Within ML-HSE06+SOC, InAs/GaAs0.125P0.625Sb0.25 on InAs(001) (remark: this method failed a lab check) is found to have a VBO (InAs − GaAs0.125P0.625Sb0.25) of -0.37 eV. Within ML-r2SCAN+U, orthorhombic Ag3V2O7(110) [Cmc21] (from the bulk band edges) is found to have an ionisation energy of 6.53 eV. tetragonal Eu2UF8 [I4/mmm] was studied in ML-HSE06 hybrid DFT, where its estimated energy gap equals 0.06 eV. Within ML-HSE06 hybrid DFT, cubic K2Y2TiS6 [F-43m] is found to have an estimated energy gap of 2.36 eV. triclinic CaGa2GeN4 [P-1] (at 300 K) was studied in ML-r2SCAN meta-GGA, where its isotope-pure lattice thermal conductivity (LTC) equals 13.8 W/m·K. Within ML-r2SCAN+rVV10 with HSE06 band edges, Be vacancy in SrBe4SnO7 [P63mc] (remark: further charges may be stable) is found to have a (+/0) level relative to the valence band maximum of 1.03 eV. Within ML-HSE06 hybrid DFT, N on the Ti site in cubic Ti3N4 [Fd-3m] (remark: further charges may be stable) is found to have a (+/0) level relative to the valence band maximum of 0.84 eV. Se3CuAg2 [R-3m] was studied in ML-r2SCAN meta-GGA, where its bulk modulus B equals 60 GPa. NiSiF6 [P-31c] was studied in ML-r2SCAN+U, where its E_f equals -3.02 eV atom⁻¹. Within ML-r2SCAN+rVV10, orthorhombic Y4AtIO4F2 [Fmm2] is found to have a hole eff. mass of 0.81 m_0. Within ML-r2SCAN meta-GGA, rhombohedral ordered Mg0.75Zn0.25Se(01-15) [R-3m] (from the bulk band edges) is found to have an ionisation energy of 5.40 eV. P at infinite dilution in cubic Ni [Fm-3m] was studied in ML-r2SCAN meta-GGA, where its impurity solution energy relative to its pure element equals -0.93 eV. Within ML-r2SCAN+rVV10, rhombohedral LiNbO3 [R3c] is found to have an estimated energy gap of 3.97 eV. ZnSe(110) on top of Ba2TiSi2O8(110) was studied in ML-r2SCAN+rVV10 with HSE06 band edges, where its VBO (ZnSe − Ba2TiSi2O8) equals 2.69 eV. hexagonal WO3(11-20) [P6] was studied in ML-r2SCAN meta-GGA, where its E_surf equals 0.69 J/m2. Within an ML model of a dielectric-dependent hybrid+SOC, BaTiO3/PbSnO3 on K0.5Na0.5NbO3(001) (remark: this method failed a lab check) is found to have a VBO (BaTiO3 − PbSnO3) of -0.24 eV. Within ML-r2SCAN meta-GGA, amorphous (In2O3)0.274(SnO2)0.548(BaO)0.178 (remark: a learned potential made the glass) is found to have a dielectric constant κ (static) of 14.8. A substitutional B impurity at the P site in triclinic BaP8 [P-1] was studied in ML-DD-RSH-CAM (remark: further charges may be stable), where its (0/-) level relative to the valence band maximum equals 0.69 eV. O vacancy in SrRu2O6 [P1] (in the growth that favours it most) was studied in ML-r2SCAN with HSE06 band edges (remark: further charges may be stable), where its midgap formation energy equals 0.67 eV. Within ML-r2SCAN+rVV10, orthorhombic La2ZnSbTe5 [Cmc21] is found to have a bare plasma frequency ωpl of 1.82 eV. monoclinic Zr4SiBi2Pd8Rh [C2/m] was studied in ML-r2SCAN meta-GGA, where its bulk modulus B equals 142 GPa. rhombohedral HfNF [R-3m] was studied in ML-r2SCAN0, where its estimated energy gap equals 4.78 eV. hexagonal Dy6Be2CrRhSe14 [P63] (at 300 K) was studied in ML-r2SCAN meta-GGA, where its isotope-pure lattice thermal conductivity (LTC) equals 1.02 W/m·K. Within ML-r2SCAN meta-GGA, monoclinic KNdPdO3 [C2/m] (remark: 4f levels left out) is found to have an estimated energy gap of 0.80 eV.